Output of a DFT surrogate (not calculations):

At the ML-DFT (r2SCAN) level, RhTaO$_4$ (P2$_1$/c, No. 14) shows an ε$_∞$ of 7.91.
At the ML-r2SCAN+U level, Na$_2$PbMnF$_6$ (P2$_1$2$_1$2, No. 18) shows an effective mass of electrons of 1.15 m₀.
According to an ML model of the study of adsorption in HSE06+D4 (starting from r2SCAN's structures), BaFe$_2$P$_2$(001) surface (I4/mmm, No. 139) has a ΔE_S* (HSE06+D4) of -1.84 eV.
At the ML-DFT (r2SCAN) level, TiAl on CdTe(001) shows an areal energy density of the interface of 0.58 J m⁻².